orthorhombic Li2FeSiTe4 (Pmn21, no. 31) | ML-r²SCAN+U and HSE06 | max. coupling kt² 0.32 %
triclinic Cu4In3AlSe8 (P1, no. 1) | ML-DFT (r2SCAN) | max. coupling kt² 0.11 %
tetragonal Cd2HgS2O (I4, no. 79) | ML-r²SCAN+rVV10 and r²SCAN | max. coupling kt² 4.69 %
Zn2Ge2Sb3P (C2) | ML-r²SCAN+rVV10 and r²SCAN | max. coupling kt² 0.19 %